At the ML-r2SCAN+rVV10 with HSE06 band edges level, F-43m TbNiSb(100) on R-3m CuCrO2(1-102) (remark: 4f levels left out) shows a valence offset (film less substrate) of 1.74 eV.